Estimates from a network trained on simulations for real and hypothetical materials.

We ran ML-r2SCANh on ZrZnN2 (P3m1) and found that its electronic contribution to the dielectric constant is 7.30.

We ran an ML model of a dielectric-dependent hybrid+SOC on Sr0.5Pb0.5ZrO3/Sr0.5Pb0.5SnO3 on BaZr0.5Sn0.5O3(001) (remark: this method failed a lab check) and found that its conduction band discontinuity ΔEc (positive if higher in Sr0.5Pb0.5SnO3) is -1.72 eV.